Estimated by a model fitted to DFT

With ML-estimated r²SCAN+rVV10, we obtain for Pm3̄n Nb₃Ge(111) grown on P6₃mc CuI(101̄0) (remark: this method failed a lab check: work of separation) a work of separation of 2.03 J/m². With ML-estimated r²SCAN+rVV10, we obtain for P63mc InN(11-20) on Fm-3m NiO(100) a work of separation of 1.25 J/m². Calculations on Cmcm ZrSi(001) on Pm-3m YPd3(111) with ML-estimated r²SCAN+rVV10 yield a work of separation of 3.01 J/m². Calculations on Pna2₁ BiInO₃(100) grown on Pnma SrZrO₃(001) with ML-estimated r²SCAN+rVV10 yield a work of separation of 2.56 J/m². Calculations on C2/m Ni₃Sn₄(001) grown on Pm3̄m SrMg(111) with ML-estimated r²SCAN+rVV10 yield a work of separation of 1.77 J/m². Calculations on Cmcm ZrSi(111) on Pm-3m RuAl(100) with ML-estimated r²SCAN+rVV10 yield a work of separation of 4.79 J/m². With ML-estimated r²SCAN+rVV10, we obtain for Fm-3m NiSi2(110) on Pm-3m KMgH3(100) (remark: this method failed a lab check: work of separation) a work of separation of 0.65 J/m². Calculations on Fd3̄m LaNi₂(111) grown on Fm3̄m PtIn₂(110) with ML-estimated r²SCAN+rVV10 yield a work of separation of 2.31 J/m². With ML-estimated r²SCAN+rVV10, we obtain for the LiTaO₃(101̄0)–Ca(111) interface (remark: this method failed a lab check: a work of adhesion's change between two substrates) a work of separation of 1.53 J/m². With ML-estimated r²SCAN+rVV10, we obtain for Fm3̄m NbC(100) grown on Fm3̄m ZrB₁₂(110) a work of separation of 2.83 J/m². With ML-estimated r²SCAN+rVV10, we obtain for the W₅Si₃(101)–In(101) interface (remark: this method has passed no lab check, and failed one on pairs that react) a work of separation of 2.28 J/m². Calculations on P4/mbm V₃B₂(100) grown on P3̄m1 Ag₂BaS₂(101̄1) with ML-estimated r²SCAN+rVV10 (remark: this method failed a lab check: work of separation) yield a work of separation of 2.27 J/m². Calculations on Fm-3m Al(111) on R-3c Al2O3(11-23) with ML-estimated r²SCAN+rVV10 (remark: this method failed a lab check: work of separation) yield a work of separation of 1.47 J/m². Calculations on I4̄ Zr₃Te(110) grown on Pm3̄m TlBr(110) with ML-estimated r²SCAN+rVV10 (remark: this method failed a lab check: work of separation) yield a work of separation of 1.67 J/m². With ML-estimated r²SCAN+rVV10, we obtain for P6/mmm LaGa₂(0001) grown on P2₁/c MoO₂(100) a work of separation of 2.6 J/m². Calculations on Pnma Pt₂Ge₃(100) grown on Pmn2₁ Cu₃PSe₄(110) with ML-estimated r²SCAN+rVV10 (remark: this method failed a lab check: work of separation) yield a work of separation of 1.11 J/m².